# Machine-learning estimates for known or invented materials (not first-principles results)

ML-r2SCAN run on C2NZr3 (Immm, No. 71), neutral C vacancy, carbon-rich environment finished: defect formation enthalpy ΔH_f = 1.6 eV
ML-r2SCAN+rVV10 run on amorphous Si52Al31Ta17 oxide (remark: a learned potential made the glass) finished: gravimetric density = 3.4 g cm⁻³
ML-r2SCAN+rVV10 run on Pt(001)/GeO2(110) (rutile type) stack (remark: this method failed a lab check) finished: interface separation energy = 1.3 J m⁻²
ML-r2SCAN run on NTe3Y2Zr3 (Pmmn, No. 59) finished: predicted energy gap = 0.0 eV
ML-r2SCAN+rVV10 with HSE06 band edges run on Pm-3m Na3OCl(110) grown on P4/nmm SnO(001), lattice match 2 finished: hole barrier from Na3OCl into SnO = -0.7 eV
ML-r2SCAN run on Ca2O8Sn3 (C2/m, No. 12), Ca–Sn antisite pair, charge: 0 finished: energy required to interchange two atoms on nearby lattice sites = 2.4 eV
ML-r2SCAN run on Hf4Mg2N3 (R-3m, No. 166) finished: modulus of rigidity (G) = 79 GPa
ML-r2SCAN+rVV10 run on Cs9I30Na5Rb10Tl6 (P-1, No. 2) finished: m_h = 4 m0
ML-r2SCAN+rVV10 run on P2_1/c Ba2TiO4(010) with a Fm-3m Cu(100) overlayer (remark: this method failed a lab check) finished: work of separation per unit area = 0.7 J m⁻²
ML-HSE06 run on Cl3O2PSr2(0001) (P6_3mc, No. 186), from the bulk band edges finished: ionisation energy = 7.2 eV
ML-r2SCAN run on film of crystalline Zr3TaN4 on a-ZrO2, interfacial oxygen 4.5 nm⁻² (remark: a learned potential made the glass) finished: work of separation W_sep without relaxation = 5.4 J m⁻²
ML-r2SCAN run on AlPtRuO6 (P312) finished: K_0 = 231 GPa
ML-r2SCAN run on BMgO2F (P21/m) finished: electron effective mass m* = 0.6 m0
an ML model of a dielectric-dependent hybrid+SOC run on YScO3/CaHf0.25Sn0.75O3, (001) orientation, at the in-plane lattice constant of Ca0.5Pb0.5SnO3 (remark: this method failed a lab check) finished: electron barrier from YScO3 into CaHf0.25Sn0.75O3 = -1.8 eV
ML-r2SCAN+rVV10 with HSE06 band edges run on F-43m YPtSb(100) grown on P6_3/mmc MoSe2(0001), lattice match 2 finished: hole barrier from YPtSb into MoSe2 = 1.2 eV
ML-r2SCAN run on aluminum-boron-nitrogen glass (52 at.% Al, 7 at.% B and 41 at.% N, 2.233 g/cm3) (remark: a learned potential made the glass) finished: zero-frequency dielectric constant = 9
ML-r2SCAN run on Pd3Au2Al (Cmmm) finished: modulus of rigidity (G) = 46 GPa
ML-r2SCAN with HSE06 band edges run on Ni3Ge contact to 6H-SiC(0001) (remark: this method failed a lab check) finished: φ_Bn = 1.2 eV
ML-r2SCAN run on Bi4Mg14N3P2TcTe2 (Cc, No. 9) finished: electron effective mass m* = 0.5 m0
an ML model of a learned potential run on gallium-silicon-antimony-selenium-sulfur glass (49 at.% Ga, 6 at.% Si, 11 at.% Sb, 17 at.% Se and 17 at.% S) finished: specific mass = 4.5 g cm⁻³
ML-r2SCAN+rVV10 run on Rb2In2Te3Se (Fmm2) finished: electron effective mass m* = 0.3 m0
ML-HSE06 with spin-orbit coupling where it matters, over all directions run on Ga2N12WY8 (Cmc2_1, No. 36) finished: electron effective mass m* = 0.8 m0
ML-r2SCAN+rVV10 run on AsBa6Ge2 (C2/m, No. 12) finished: modulus of rigidity (G) = 8 GPa
ML-r2SCAN run on As2GdNaO7 (C2, No. 5) (remark: without LO-TO splitting) finished: highest Γ-point phonon frequency = 918 cm-1